{"formula": "Ta/InP (100) Schottky contact", "xc": "ML-r2SCAN meta-GGA", "interfacial energy [J m⁻²]": -0.46}
{"formula": "HfIrGa4", "sg": "P4/mmm, #123", "xc": "ML-r2SCAN meta-GGA", "rigidity modulus [GPa]": 50}
{"formula": "SrPtZn6(100)", "sg": "P4/mmm, #123", "xc": "ML-r2SCAN meta-GGA", "work function φ [eV]": 3.74}
{"formula": "junction between β-Al0.25In0.5Ga1.25O3 and β-Ga0.5Al1.5O3, coherently strained to (010)-oriented β-Ga2O3", "xc": "an ML model of a dielectric-dependent hybrid + spin-orbit coupling", "remark": "this method failed a lab check", "conduction-band offset (β-Al1.5Ga0.5O3 minus β-Al0.25In0.5Ga1.25O3) [eV]": 1.77}
{"formula": "Fm-3m CaS (100) on I-42d MgGeAs2 (001)", "xc": "ML-r2SCAN+rVV10 with HSE06 band edges", "valence-band offset (CaS minus MgGeAs2) [eV]": -1.74}
{"formula": "junction between KNbO3 and PbHfO3, coherently strained to (001)-oriented Sr0.5Ca0.5Zr0.75Ti0.25O3", "xc": "an ML model of a dielectric-dependent hybrid + spin-orbit coupling", "remark": "this method failed a lab check", "valence-band offset (KNbO3 minus PbHfO3) [eV]": -0.70}
{"formula": "Mn13O31", "sg": "P-6, #174", "xc": "ML-r2SCAN+D4", "rigidity modulus [GPa]": 51}
{"formula": "amorphous Mg52Ca20Ge19Ti9 oxide", "xc": "ML-r2SCAN meta-GGA", "remark": "a learned potential made the glass", "zero-frequency dielectric constant": 11.6}
{"formula": "P4/mmm Ba2Nb5O9(001) on P-3m1 Hf2N2S(0001)", "xc": "ML-r2SCAN+rVV10 with HSE06 band edges", "remark": "this method failed a lab check", "n-type Schottky barrier [eV]": -0.13}
{"formula": "Al0.75Ga0.25N/In0.1875Al0.1875Ga0.625N on GaN(0001)", "xc": "ML-HSE06 + spin-orbit coupling", "remark": "this method failed a lab check", "valence-band offset (Al0.75Ga0.25N minus In0.1875Al0.1875Ga0.625N) [eV]": -0.50}
{"formula": "a-Ag11Ga36Te53", "xc": "ML-r2SCAN with HSE06's shift", "remark": "a learned potential made the glass; this method failed a lab check", "estimated band gap energy by the Tauc method [eV]": 0.86}
{"formula": "HfGe/O-terminated diamond (100) Schottky contact", "xc": "ML-r2SCAN with HSE06 band edges", "remark": "this method failed a lab check", "n-type Schottky barrier [eV]": 3.00}
{"formula": "Mo2N/β-Ga2O3 (100) Schottky contact", "xc": "ML-r2SCAN meta-GGA", "interfacial energy [J m⁻²]": 1.04}
{"formula": "VCoNi(150)", "sg": "Cmcm, #63", "xc": "ML-RPBE", "Ead of N using RPBE [eV]": -1.29}
{"formula": "Ti10Sn4N3", "sg": "I4/mmm, #139", "xc": "ML-r2SCAN meta-GGA", "plasma energy ħω_p [eV]": 2.34}
{"formula": "ScRh5Al4", "sg": "P4/mmm, #123", "xc": "ML-r2SCAN meta-GGA", "incompressibility [GPa]": 198}